A fitted model's guesses.

Compound, Symmetry, Functional, Estimated gap slope with log volume [eV]
RhSbSe₃, "Pnma, no. 62", ML-DFT-r2SCAN, 1.54